Surrogate-model predictions

wurtzite GaN in P63mc, Mn on Ga's site next to interstitial Cl; estimated HSE06; pair binding energy (energy cost of separating the pair) for neutral defects: 2.13 eV
cubic diamond (carbon), Mg at a substitutional site next to Na in an interstitial position (Mg(C)–Na(i)); ML-estimated HSE06; pair binding energy (energy cost of separating the pair) for Mg(C)^{-2} + Na(i)^{+1} → (Mg(C)–Na(i))^{-1}: 3.44 eV
2H-WSe2 in P63/mmc, Nb on W's site next to Si on W's site; ML-predicted HSE06; pair binding energy (energy cost of separating the pair) for neutral defects: 0.07 eV
wurtzite aluminum nitride in P63mc, Al-site Ba next to Al-site Zn (BaAl–ZnAl); surrogate HSE06; pair binding energy (energy cost of separating the pair) for neutral defects: 1.02 eV